# Surrogate-model predictions for real and hypothetical materials (not first-principles results)

Within ML-HSE, C2H6CsN4O4P (Fdd2) is found to have a high-frequency dielectric constant of 2.5.
Within ML-HSE, ordered Zn$_{0.5}$Mg$_{0.5}$O (I$\bar{4}$2d) is found to have a high-frequency dielectric constant of 3.2.
Ge3BN3 (P63/m) was studied in ML-r²SCAN, where its electronic part of the relative permittivity at the r²SCAN level equals 10.
HfTeO5 (C2/c) was studied in ML-HSE, where its high-frequency dielectric constant equals 3.9.
Within ML-HSE, TbInO$_{3}$ (Pnma) is found to have a high-frequency dielectric constant of 4.1.
MgTi$_{2}$Zn$_{3}$O$_{8}$ (C2/c) was studied in ML-r²SCAN, where its high-frequency dielectric constant equals 4.6.
Within ML-HSE06, on the structure from r²SCAN, HoScNbF11 (P1) is found to have an electronic contribution to the relative permittivity at the HSE06 level of 2.1.
CdGa$_{25}$P$_{25}$S (R3m) was studied in ML-r²SCAN, where its electronic part of the relative permittivity at the r²SCAN level equals 9.
Within ML-r²SCAN, CuNi3O4 (P4122) is found to have a high-frequency dielectric constant of 6.9.
Within ML-r²SCAN and HSE06, ScPaGe$_{2}$O$_{8}$ (I$\bar{4}$m2) is found to have a high-frequency dielectric constant of 4.0.
Within ML-HSE06, on the structure from r²SCAN+U+rVV10, PbMgSi2O6 (C2/c) is found to have a high-frequency dielectric constant of 3.4.
Within ML-r²SCAN, K$_{2}$Ca$_{3}$Si$_{3}$O$_{10}$ (C2/c) is found to have a high-frequency dielectric constant of 2.8.
Within ML-HSE, CoGa$_{2}$Se$_{4}$ (I$\bar{4}$) is found to have a high-frequency dielectric constant of 6.8.
Within ML-HSE, CsSb$_{2}$F$_{7}$ (C2/c) is found to have a high-frequency dielectric constant of 2.5.
Si$_{2}$BC$_{2}$As (Cmc2$_{1}$) was studied in ML-r²SCAN, where its electronic part of the relative permittivity at the r²SCAN level equals 8.
Within ML-r²SCAN, Ga$_{2}$InO$_{4}$ (R$\bar{3}$m) is found to have an electronic part of the relative permittivity at the r²SCAN level of 4.1.
Ra$_{2}$HfS$_{4}$ (I4/mmm) was studied in ML-HSE, where its high-frequency dielectric constant equals 5.7.
KLiCoO$_{3}$ (P6$_{2}$22) was studied in ML-HSE, where its high-frequency dielectric constant equals 4.0.
Y$_{2}$Sn$_{2}$Ge$_{3}$O$_{13}$ (Fd$\bar{3}$m) was studied in ML-HSE, where its high-frequency dielectric constant equals 3.8.
Li$_{3}$SnCl$_{7}$ (Cm) was studied in ML-r²SCAN, where its electronic part of the relative permittivity at the r²SCAN level equals 2.9.
Within ML-r²SCAN, ordered LuBr$_{2.5}$Cl$_{0.5}$ (Pnc2) is found to have an electronic part of the relative permittivity at the r²SCAN level of 3.2.
HfGeN$_{6}$ (P6$_{3}$mc) was studied in ML-r²SCAN, where its high-frequency dielectric constant equals 4.7.
Dy$_{4}$Hf$_{3}$S$_{12}$ (P4$_{1}$) was studied in ML-r²SCAN, where its high-frequency dielectric constant equals 8.
Ba$_{4}$Ca$_{2}$W$_{3}$Cl$_{8}$F$_{16}$ (P$\bar{1}$) was studied in ML-r²SCAN and HSE06, where its high-frequency dielectric constant equals 2.6.